TiSrSiO₅ (space group C2/c)
functional: ML-r2SCAN shifted to the HSE06 gap
static index of refraction (electronic only): 1.96

Te₃P₁₄H₂₀Se₃ (space group P-1)
functional: ML-r2SCAN+rVV10 shifted to the HSE06 gap
static index of refraction (electronic only): 2.36

SnZnBe₄TeSe₆ (space group Cm)
functional: ML-r2SCAN+rVV10 shifted to the HSE06 gap
static index of refraction (electronic only): 2.65

CuLi₃H₄ (space group Pmn2₁)
functional: ML-r2SCAN shifted to the HSE06 gap
static index of refraction (electronic only): 2.06

Ba2CdAl6O12 (space group C2/m)
functional: ML-r2SCAN shifted to the HSE06 gap
static index of refraction (electronic only): 1.70

ordered Mg₀.₅Zn₀.₅CN₂ (space group C2/m)
functional: ML-r2SCAN shifted to the HSE06 gap
static index of refraction (electronic only): 1.98

Au₂NaF₁₁ (space group I4/mcm)
functional: ML-r2SCAN shifted to the HSE06 gap
static index of refraction (electronic only): 1.69

Cr₃Al₆Sc₃Si₂S₂₂ (space group C2)
functional: ML-r2SCAN shifted to the HSE06 gap
static index of refraction (electronic only): 2.50